Learned estimates of DFT results for possibly hypothetical materials:

[ML-r2SCAN] Mg2AlCrO5 (Ima2), neutral O vacancy, O-rich: formation enthalpy = 5.91 eV
[ML-r²SCAN+rVV10] monolayer α-In2Se3 (octahedral In down) on CoSi2(111): unrelaxed work of separation W_sep = 1.21 J/m²
[ML-r²SCAN+U] Sr3Co2LiO9 (P-3m1, no. 164): plasma energy = 1.87 eV
[ML-r2SCAN] SrB6 (Pm-3m) (remark: without LO-TO splitting): maximum zone-center phonon frequency (no LO-TO splitting) = 1219 cm-1
[ML-r2SCAN] Ca4Ga7AlO16 (P21, no. 4): predicted band gap Eg = 3.82 eV
[ML-r²SCAN+rVV10] (01-15)-oriented Sb8Te3 surface (R-3m, no. 166): surface energy = 0.47 J/m²
[ML-r2SCAN] (0001)-oriented Zn6Cu3Ir2Ru surface (R-3m, no. 166): E_vac − EF = 4.65 eV
[ML-r²SCAN with HSE06's shift] amorphous Si0.84B0.16O1.303N0.411 (remark: a learned potential made the glass; this method failed a lab check): predicted Tauc optical gap = 5.65 eV
[ML-r2SCAN] amorphous 49.1Al2O3·36.1Ta2O5·14.8GeO2 (remark: a learned potential made the glass): predicted energy gap including band tails = 3.82 eV
[ML-HSE06 with spin–orbit coupling] GaAs0.875P0.125/Al0.4375Ga0.5625As heterojunction, strained to GaP (001) (remark: this method failed a lab check): conduction band offset (Al0.4375Ga0.5625As relative to GaAs0.875P0.125) = -0.16 eV
[ML-r²SCAN+U] Li8TiO6 (Aea2, no. 41): hole effective mass = 3.5 m0
[ML-r²SCAN with HSE06 band edges] V2H on SiGe(001) (remark: this method failed a lab check): electron Schottky barrier = 0.65 eV
[ML-HSE06] Cs5TlBr6 (C2/m), Ba on Cs's site (remark: further charges may be stable): (0/+1) level relative to the valence band maximum = 3.99 eV
[ML-r²SCAN+rVV10] amorphous 54BaO·25.5In2O3·20.4Ga2O3 (remark: a learned potential made the glass): Young's modulus = 62 GPa
[ML-r²SCAN+rVV10] Mg(0001) deposited on Al2SiO5(101) (andalusite structure) (remark: this method failed a lab check): reversible work per unit area to separate the interface into two free surfaces = 0.71 J/m²
[ML-r²SCAN+rVV10] Sn2O4Se (P21/c, no. 14): hole effective mass = 1.53 m0